None of the values below was calculated or measured; each is a machine-learned estimate of what the named method would yield. Some random noise has been added.

If surrogate r²SCAN+rVV10 is used for Mo (110) in contact with LaScO3 (001) (orthorhombic perovskite type) across an interface containing N impurities at 8.6e14 cm⁻² (remark: this method failed a lab check: a work of adhesion's change between two substrates), the resulting work of adhesion (energy per area to part the interface into relaxed surfaces, leaving the impurity where the energy is lower) is 1.6 J m-2.
Next is a film of NiAl (110) on LaScO3 (100) (orthorhombic perovskite type) with 2/3 ML of F at the interface (remark: this method failed a lab check: a work of adhesion's change between two substrates), where surrogate r²SCAN+rVV10 puts the separation energy per unit area (after relaxation, impurity kept on the side that minimizes the energy) at 2.0 J m-2.
For the binding energy for neutral defects (positive = bound) for S on O's site next to Se on O's site in monoclinic ZrO2 (P21/c), the surrogate HSE06 value is 0.3 eV.
[surrogate HSE06] The binding energy (positive if they attract) (between neutral defects) for a substitutional lanthanum atom adjacent to an interstitial sodium atom in diamond-cubic germanium is 1.7 eV.
For H on the O site adjacent to an interstitial Na atom in rutile titanium dioxide (#136), the binding energy (positive if they attract) (between neutral defects) expected from surrogate HSE06 is 1.7 eV.
If you need the relaxed work of separation (cost per unit area of detaching the film, with the impurity on the more favourable face) for the Cu (111)/LiNbO3 (11-20) (lithium niobate type) boundary decorated with H at a dose of 1.3e15 cm^-2 (remark: this method failed a lab check: a work of adhesion's change between two substrates), surrogate r²SCAN+rVV10 gives 0.3 J m-2.
Within the surrogate r2SCAN approximation, the dopant segregation energy (best interface site relative to the semiconductor interior, negative if the interface is preferred) for an interface between TiAl2 (relaxed from COD 1528043) and Si (100) containing one Zn atom in place of a host Si atom (remark: an idealized interface) takes the value about -2.40 eV.
Modelling the Au interstitial at the interface of SiGe (110) with an overlayer of Pt (remark: an idealized interface) with surrogate r2SCAN, one finds that the best-site segregation energy (interface minus semiconductor interior) is -2.5 eV.
What does surrogate HSE06 give for the binding energy (energy released when two neutral defects form a neutral pair) of substitutional Re on the W site in the first coordination shell of Br at a site normally held by Se in 1L WSe2? about 1.34 eV.
Surrogate r2SCAN puts the work of separation after relaxation for Pt3Sn (111) on CaF2 (111) (fluorite type) with a sheet density of 5.6e14 H atoms per cm² trapped beneath the film (remark: not checked against measurements) at about 0.1 J m-2.
The value we adopt for the surrogate r2SCAN interfacial segregation energy (energy at the preferred interface site, taking the semiconductor interior as zero) of Be occupying one Ge site sitting between the amorphous TiO2 film and the Ge (100) surface (remark: an idealized interface; a learned potential made the glass) is -1.36 eV.
Property: segregation energy (dopant energy at the best interface site minus that inside the semiconductor); system: Te occupying one Si site at the plane of contact between RhO2 and Si (110) (remark: an idealized interface); surrogate r2SCAN value: -3.4 eV.
Using surrogate r²SCAN+rVV10, we find that the interfacial work of separation (both surfaces relaxed, impurity retained by the one that binds it more strongly) for the Sb (0001)/KCl (001) (rock salt type) boundary decorated with P at a coverage of 2/3 ML (remark: this method failed a lab check: a work of adhesion's change between two substrates) is 0.3 J m-2.
For the Pt_i defect at the buried interface of Ti2Cu3-covered Si (100) (remark: an idealized interface), the segregation energy (final minus initial energy as the dopant leaves the semiconductor interior for the best interface site) expected from surrogate r2SCAN is -3.3 eV.
Property: work of adhesion (energy per area to part the interface into relaxed surfaces, leaving the impurity where the energy is lower); system: a film of Au (111) on HfN (110) (rock salt type) with 3.5 atoms of O per square nanometre at the interface (remark: not checked against measurements); surrogate r2SCAN value: 0.91 J m-2.
With surrogate HSE06, the binding energy (positive if they attract) (between neutral defects) for the Alᵢ–Li_Y complex in cubic yttrium sesquioxide is about 8.0 eV.
The surrogate r2SCAN energy of segregation (dopant at the optimal interface site minus dopant in the semiconductor) for interstitial Ag at the interface that Ge (110) forms with EuSi2 (ThSi2 type) (remark: an idealized interface) is about -2.56 eV.
